Al2 Fe3 Mn1 Os1 V1 in No. 160 | ML-HSE06 | predicted Eg (with SOC): 0.21 eV
C12H6O2Br4 in No. 5 | ML-HSE06 | predicted Eg (with SOC): 3.94 eV